Rough figures, taken from calculations and perturbed at random

Within approximate HSE06, a H atom at an interstitial site beside Sc on the Hf site in polar orthorhombic HfO2 is found to have an equilibrium binding energy at the conduction band's bottom of -0.06 eV.